| crystal | space group | case | theory | remark | result |
|---|---|---|---|---|---|
| GeSiTeS glass (atomic ratio Ge:Si:Te:S = 31:14:17:38) | - | - | an ML model of a learned potential | - | mass density 3.4 g cm⁻³ |
| ScTiCoNi | F-43m | - | ML-DFT-r2SCAN | - | plasma frequency 4.2 eV |
| SrGa2Se4 | P21 | - | ML-DFT-r2SCAN | without LO-TO splitting | ω_max(Γ) 283 cm⁻¹ |
| CsRbTlGaO4 | Pnma | - | ML-DFT-HSE06 | - | predicted E_g 2.9 eV |
| Li2Ti3O7 | P21/m | (001) surface | ML-DFT-r2SCAN | - | VBM depth below vacuum 6.9 eV |
| TlLaTe2 | R-3m | (10-110)-oriented surface, from the bulk band edges | ML-DFT-HSE06 | - | VBM depth below vacuum 4.4 eV |
| KSrLi2Mg4Sc4O9 | P4/nmm | (101) surface | ML-r²SCAN+rVV10 | - | surface formation energy 1.0 J m⁻² |
| Si0.21875Ge0.78125/Al0.6875Ga0.3125As0.6875P0.3125 heterojunction grown on Ge(110) | - | - | ML-HSE06 + SOC | this method failed a lab check | valence band lineup (Si0.21875Ge0.78125 measured from Al0.6875Ga0.3125As0.6875P0.3125) 1.0 eV |
| PaRhSn | F-43m | V_Sn center | ML-DD-RSH-CAM | further charges may be stable | transition level ε(+1/0) measured from the VBM 0.3 eV |
| Al4Cu3PdO8 | Aea2 | (010)-oriented surface | ML-DFT-r2SCAN | - | VBM depth below vacuum 5.3 eV |
| Ti2VSn | Pmmm | (001)-oriented surface | ML-DFT-r2SCAN | - | vacuum work function 4.4 eV |
| Cu | Fm-3m | dilute Hf solute | ML-DFT-r2SCAN | - | enthalpy of solution from the pure element 0.6 eV |
| Co(0001) contact to monolayer WSi2N4 | - | - | ML-r²SCAN+rVV10 | - | unrelaxed work of adhesion 0.5 J m⁻² |
| P63/mmc Ti2InN(0001) on I4/mmm La2O2Te(103) | - | - | ML-r²SCAN+rVV10 with HSE06 band edges | this method failed a lab check | n-type Schottky barrier 0.6 eV |
| MnNbN | P63mc | (0001) surface | ML-DFT-r2SCAN | - | surface formation energy 2.2 J m⁻² |
| CaHf2Al2Fe | Pm | - | ML-OFR2 | - | predicted E_g 0.0 eV |